Q: What does ML-r²SCAN give for Hf18Nb6Cr3NiRu20 (space group P-43m)?
A: The formation enthalpy is -0.57 eV per atom.

Task: estimate the ML-r²SCAN+rVV10 result for C<sub>7</sub>H<sub>7</sub>MgNO<sub>6</sub> (space group No. 15).
Answer: effective mass of electrons 5.6 m₀

Q: What does ML-r²SCAN+U give for TlAg<sub>2</sub>NiF<sub>8</sub> (space group No. 10)?
A: The rigidity modulus is 15.2 GPa.

Q: What does ML-r²SCAN+rVV10 with HSE06 band edges give for the Li<sub>2</sub>O(111) (antifluorite structure)/Ga(010) interface?
A: The n-type SBH is 5.30 eV.

Q: What does ML-r²SCAN give for BeV4CuSi3 (space group P63/mmc)?
A: The Drude plasma frequency calculated with r2SCAN is 2.57 eV.

Task: estimate the ML-PBEsol result for Y5Ru4Ag (space group P4/mmm).
Answer: ρ(300 K) 10.4 μΩ cm

Task: estimate the ML-r²SCAN result for SrCu2Mg (space group R3m).
Answer: intraband plasma frequency 5.60 eV

Task: estimate the ML-r²SCAN+D3 result for amorphous Sb12Se82S6 (remark: a learned potential made the glass).
Answer: form. energy 0.04 eV per atom

Q: What does ML-r²SCAN+rVV10 give for I4/mmm Cs2HgO2(110) on P63/mmc ScTe(10-13) (remark: this method failed a lab check)?
A: The work per unit area to separate the interface into two free surfaces is 1.69 J m⁻².

Task: estimate the ML-r²SCAN+D3 result for amorphous Si36Sb11S43Se10 (remark: a learned potential made the glass).
Answer: form. energy -0.39 eV per atom

Q: What does ML-r²SCAN+rVV10 give for a (001) slab of PtAg<sub>8</sub> (space group No. 69)?
A: The workfunction is 4.48 eV.

Task: estimate the ML-r²SCAN with HSE06 band edges result for interstitial Au in BN (space group P63mc) (in the growth that favours it most) (remark: further charges may be stable).
Answer: ΔH<sub>f</sub> (E<sub>F</sub> = E<sub>VBM</sub> + E<sub>g</sub>/2) 8.67 eV

Q: What does ML-r²SCAN+rVV10 give for AuSn(10-11) (P6<sub>3</sub>/mmc) grown on RbBr(100) (Fm-3m) (remark: this method failed a lab check)?
A: The work per unit area to separate the interface into two free surfaces is 0.37 J m⁻².

Task: estimate the ML-HSE06 result for substitutional niobium on the germanium site in GeSnS<sub>3</sub> (space group No. 62) (remark: further charges may be stable).
Answer: (-/0) level relative to the valence band maximum 1.35 eV

Task: estimate the ML-r²SCAN+rVV10 result for P-3m1 La2O2S(0001) on P41212 TeO2(101) (remark: this method failed a lab check).
Answer: work per unit area to separate the interface into two free surfaces 0.78 J m⁻²

Q: What does ML-r²SCAN give for CeTh3C4 (space group P4/mmm)?
A: The predicted energy band gap is 0.00 eV.